A fitted model's guesses for real and hypothetical materials:

Calculations on melilite-type Ba<sub>2</sub>ZnGe<sub>2</sub>O<sub>7</sub> (101) with ML-r2SCAN yield a surface formation energy of 0.85 J/m^2.
Calculations on Mg<sub>2</sub>AgBiTe<sub>2</sub>Se<sub>2</sub> (10-3) (space group P2<sub>1</sub>) with ML-r2SCAN yield a surface formation energy of 0.29 J/m^2.
With ML-r2SCAN, we obtain for the (11-20) surface of CdZnSe2 (space group P3m1) a surface formation energy of 0.32 J/m^2.
With ML-r2SCAN, we obtain for La<sub>2</sub>BeCdGa<sub>6</sub>S<sub>12</sub>O<sub>2</sub> (001) (space group P-1) a surface formation energy of 0.56 J/m^2.